According to ML-r²SCAN, PdAl12 (101) in I4/mmm has an E_vac − E_F of 4.20 eV.

At the ML-r2SCAN+rVV10 level, RbKTl2Cl8 in P21/m shows a CBM effective mass of 0.83 m_e.

At the ML-r2SCAN+rVV10 level, Hf0.63Si0.27Zn0.1Ox glass (remark: a learned potential made the glass) shows a Young's modulus E of 118 GPa.

According to an ML model of a dielectric-dependent hybrid+SOC, the BaZrO3–BaTiO3 heterointerface (substrate: PrScO3(001)) (remark: this method failed a lab check) has a conduction band offset E_c(BaTiO3) − E_c(BaZrO3) of -1.38 eV.

At the ML-r2SCAN with HSE06 band edges level, an aluminum-on-silicon substitution (AlSi) in Cu2ZnSiSe4 in Pmn21 (remark: further charges may be stable) shows an E(0/-1) - E_VBM of 0.05 eV.

According to ML-r²SCAN, ThZnSbN in R-3m has a κ_L (avg., isotopically pure, 300 K, r2SCAN-BTE) of 4.5 W m-1 K-1.

According to ML-r2SCAN+rVV10, Cr–B–H glass (77 at.% Cr, 12 at.% B and 11 at.% H, mass density 2.801 g cm⁻³) (remark: a learned potential made the glass) has a formation energy of 0.43 eV atom⁻¹.

At the ML-r2SCAN with HSE06 band edges level, ZrNi2Si2 on AlN(0001) (remark: this method failed a lab check) shows a Schottky barrier to the conduction band of 2.48 eV.